Estimates for ideal, clean interfaces

ML-predicted r²SCAN+rVV10 gives P21/c Pt5Se4(001) on I41/amd MoB(001) a work of interfacial separation of 2.03 J m⁻².
ML-predicted r²SCAN+rVV10 gives hexagonal TiB2(10-12) deposited on trigonal Ta2C(10-10) a work of interfacial separation of 5.27 J m⁻².
ML-predicted r²SCAN+rVV10 gives P63/mmc Co(10-10) on R-3m LaSb5O12(10-14) (remark: this method failed a lab check: work of separation) a work of interfacial separation of 1.84 J m⁻².
ML-predicted r²SCAN+rVV10 predicts that cubic Mo3Si(100) deposited on monoclinic Nb2Se3(10-1) has a work of interfacial separation of 1.95 J m⁻².